Be6TeSe2O3 (Cmc21, #36) by ML-r2SCAN shifted to the HSE06 gap → Abbe value 26